| crystal | symmetry | case | theory | remark | charge-state transition level (0/+1) referenced to the VBM [eV] |
|---|---|---|---|---|---|
| β-BeO | - | interstitial H atom | ML-HSE06 | further charges may be stable | 5.29 |
| TlCdB₅O₁₀ | P2₁/c, monoclinic | Cl-for-O substitution | ML-HSE06 | further charges may be stable | 3.06 |
| MnH₂S₂ | C2/m, monoclinic | Au-for-Mn substitution | ML-HSE06 | further charges may be stable | 0.40 |
| Mg2GaPN4 | Pmn21 | N vacancy | ML-r²SCAN with HSE06 band edges | further charges may be stable | 2.36 |
| TlBa₄InTa₂O₁₂ | P4/m, tetragonal | F-for-In substitution | ML-HSE06 | further charges may be stable | 1.15 |
| Pd2SiSe4 | I4/m | Nd on Pd's site | ML-r²SCAN+rVV10 with HSE06 band edges | further charges may be stable; 4f levels left out | 1.41 |
| Y₂Mo₃O₁₂ | Pba2, orthorhombic | Co-for-Mo substitution | ML-HSE06 | further charges may be stable | 1.06 |
| Ca4Sb2O | I4/mmm | Te on Sb's site | ML-r²SCAN+rVV10 with HSE06 band edges | further charges may be stable | 1.56 |